thallium manganese fluoride (space group P1̄), for T = 300 K
functional: ML-r2SCAN+U
median speed (heat carriers): 1.4 km/s

KAg2CuCl6 (space group P1)
functional: ML-HSE06 hybrid DFT
estimated least direct gap: 0.8 eV

Pd6SiAs2 (space group P-62m)
functional: ML-r2SCAN meta-GGA
elastic constant (C11): 221 GPa

Er₂Zn₃Ga₄CoNi₄ (space group Imm2)
functional: ML-r2SCAN meta-GGA
least unscreened plasma energy over polarisations: 2.6 eV